Rough figures, taken from calculations and perturbed at random

Q: What does approximate HSE06 give for the Al_Ge–O_i complex in diamond-cubic Ge (space group Fd-3m, No. 227)?
A: The binding energy of the complex (Al_Ge⁻ + O_i⁰ → (Al_Ge-O_i)⁻, energy released on pairing) is 0.92 eV.

Q: What does approximate HSE06 give for H_i in β-Si3N4?
A: The ε(+/-) − Ev is 3.5 eV.

Q: What does approximate HSE06 give for the B_Si–S_Si complex in diamond cubic Si (space group Fd-3m, No. 227)?
A: The Ec − ε(+/0) is 0.13 eV.

Q: What does approximate HSE06 give for the B_Mg–Sc_Mg complex in periclase (MgO)?
A: The binding energy of the complex (B_Mg⁺ + Sc_Mg⁺ → (B_Mg-Sc_Mg)²⁺, energy released on pairing) is -0.04 eV.

Q: What does approximate r2SCAN give for C migration by the interstitial mechanism in InP (space group F-43m) (zinc-blende, charge 0, unpaired electrons: 2) (remark: If the spin changes on the way, to 0 unpaired electrons, the barrier in r2SCAN could be as low as 1.05 eV; If the spin changes on the way, to 0 unpaired electrons, the barrier in HSE06 could be as low as 1.12 eV)?
A: The Em (3D) is 1.1 eV.

Q: What does approximate HSE06 give for aluminum substituting for silicon adjacent to vanadium substituting for silicon in 4H-SiC (space group P63mc, No. 186)?
A: The binding energy of the complex (Al_Si⁻ + vanadium_Si⁺ → (Al_Si-vanadium_Si)⁰, energy released on pairing) is 0.57 eV.

Q: What does approximate r2SCAN give for silicon interstitial migration in WS2 (space group P63/mmc, No. 194) (bulk 2H, +2 charge state) (remark: r2SCAN's barrier changed by -0.11 eV from the smaller supercell to the larger, so it may not be converged in the cell's size)?
A: The Em in the (0 0 1) plane is 1.55 eV.

Q: What does approximate r2SCAN give for nickel interstitial migration in Ga2O3 (space group C2/m, No. 12) (β-phase, +1 charge state, unpaired electrons: 1)?
A: The migration barrier along [0 1 0] is 0.25 eV.

Task: estimate the approximate HSE06 result for Al on Sn's site next to Nb on Sn's site in rutile SnO2 (space group P42/mnm).
Answer: binding energy of the complex (Al_Sn⁻ + Nb_Sn⁺ → (Al_Sn-Nb_Sn)⁰, energy released on pairing) 0.56 eV

Q: What does approximate HSE06 give for Al on Ti's site next to F on O's site in rutile TiO2 (space group P42/mnm) (remark: sensitive to the host's soft mode)?
A: The binding energy of the complex (neutral defects, energy released on pairing) is 3.24 eV.

Q: What does approximate HSE06 give for B on Si's site next to interstitial F in α-quartz SiO2 (space group P3221) (remark: B_Si–F_i(0) can rearrange into a lower defect; B_Si–F_i can rearrange into a lower defect)?
A: The ε(0/-) − Ev is 3.54 eV.

Q: What does approximate r2SCAN give for Mg migration by the interstitial mechanism in La2O3 (space group P-3m1) (hexagonal, charge +2) (remark: The lowest form's or the saddle's largest moves, in the smaller cell and then in HSE06, add up to over 0.8 Å, so HSE06's value is less sure)?
A: The Em in the (0 0 1) plane is 0.78 eV.